Machine-learning estimates, not calculations

3C-SiC (F-43m, no. 216), complex formed by Si-site Te and C-site Te / ML-hybrid DFT (HSE06) (remark: shallow levels aren't counted) / transition level above valence band (+2/+1) 2.13 eV
monoclinic ZrO2 (P21/c), Ba on Zr's site next to Sn on Zr's site / ML-predicted hybrid DFT (HSE06) (remark: shallow levels aren't counted) / transition level above valence band (-2/-4) 4.59 eV
α-quartz SiO2 (P3221), Sc on Si's site next to interstitial Cr / ML-hybrid DFT (HSE06) (remark: shallow levels aren't counted) / transition level above valence band (0/-1) 5.79 eV
Si-I, complex formed by an interstitial Ni atom and substitutional Ag / estimated hybrid DFT (HSE06) (remark: shallow levels aren't counted) / transition level above valence band (0/-1) 0.69 eV
wurtzite ZnO (P63mc), vacancy of O next to interstitial vanadium (V, which isn't a vacancy) / surrogate hybrid DFT (HSE06) (remark: shallow levels aren't counted) / transition level above valence band (+5/+3) 0.42 eV
C (Fd-3m), Sn on C's site next to interstitial K / estimated hybrid DFT (HSE06) (remark: shallow levels aren't counted) / transition level above valence band (+1/-1) 5.12 eV
zincblende SiGe, complex formed by an interstitial F atom and Si-site vanadium, alloy in an ordered configuration / ML-hybrid DFT (HSE06) (remark: shallow levels aren't counted) / transition level above valence band (-1/-2) 0.95 eV
diamond-cubic Ge (Fd-3m, no. 227), complex formed by substitutional Ta and substitutional As / ML-estimated hybrid DFT (HSE06) (remark: shallow levels aren't counted) / transition level above valence band (+2/0) 0.45 eV
molybdenite (MoS2) (P6_3/mmc, no. 194), complex formed by S-site Si and Mo-site Hf / ML-predicted hybrid DFT (HSE06) (remark: shallow levels aren't counted) / transition level above valence band (-1/-2) 0.89 eV
zincblende InP (F-43m, no. 216), complex formed by an interstitial Ni atom and an interstitial H atom / ML-hybrid DFT (HSE06) (remark: shallow levels aren't counted) / transition level above valence band (+1/-1) 1.23 eV
wurtzite GaN, complex formed by an interstitial Be atom and Ga-site Mo / ML-estimated hybrid DFT (HSE06) (remark: shallow levels aren't counted) / transition level above valence band (+2/+1) 2.69 eV
β-Si3N4, complex formed by Si-site Sr and Si-site Mn / ML-hybrid DFT (HSE06) (remark: shallow levels aren't counted) / transition level above valence band (+2/+1) 0 eV
A-type La2O3, complex formed by an interstitial C atom and an O monovacancy / surrogate hybrid DFT (HSE06) (remark: shallow levels aren't counted) / transition level above valence band (+2/0) 3 eV
rutile SnO2 (P42/mnm), C on O's site next to Nb on Sn's site / ML-hybrid DFT (HSE06) (remark: shallow levels aren't counted) / transition level above valence band (+5/+3) 1.23 eV
hafnium zirconium oxide (HfZrO4) (Pc, no. 7), complex formed by an interstitial Co atom and O-site C, alloy in an ordered configuration / ML-estimated hybrid DFT (HSE06) (remark: shallow levels aren't counted) / transition level above valence band (+1/0) 3.05 eV
ceria (CeO2) (Fm-3m), Be on Ce's site next to Ca on Ce's site / ML-hybrid DFT (HSE06) (remark: shallow levels aren't counted) / transition level above valence band (-2/-4) 1.7 eV
alpha-Al2O3 (R-3c), Ag on Al's site next to Mg on Al's site / ML-predicted hybrid DFT (HSE06) (remark: shallow levels aren't counted) / transition level above valence band (-2/-3) 2.91 eV
rutile GeO2 (P4_2/mnm, no. 136), complex formed by a Ge monovacancy and Ge-site Sc / ML-predicted hybrid DFT (HSE06) (remark: shallow levels aren't counted) / transition level above valence band (-3/-4) 2.24 eV
wurtzite AlN (P63mc), Li on Al's site next to W on Al's site / ML-estimated hybrid DFT (HSE06) (remark: shallow levels aren't counted) / transition level above valence band (0/-1) 3.46 eV
monoclinic HfO2 (P2_1/c, no. 14), complex formed by an interstitial Li atom and Hf-site B / ML-estimated hybrid DFT (HSE06) (remark: shallow levels aren't counted) / transition level above valence band (+1/0) 0.78 eV
anatase (TiO2), complex formed by an interstitial F atom and O-site S / ML-predicted hybrid DFT (HSE06) (remark: shallow levels aren't counted) / transition level above valence band (+5/+3) 1.86 eV
2H-WSe2 (P63/mmc), Sb on W's site next to interstitial W / ML-hybrid DFT (HSE06) (remark: shallow levels aren't counted) / transition level above valence band (+1/0) 1.27 eV
zincblende GaAs, complex formed by an interstitial C atom and As-site Si / ML-hybrid DFT (HSE06) (remark: shallow levels aren't counted) / transition level above valence band (+1/0) 0.58 eV
indium gallium zinc oxide (InGaZnO4) (P2/m, no. 10), complex formed by O-site N and In-site Mg, alloy in an ordered configuration / surrogate hybrid DFT (HSE06) (remark: shallow levels aren't counted) / transition level above valence band (-1/-2) 2.75 eV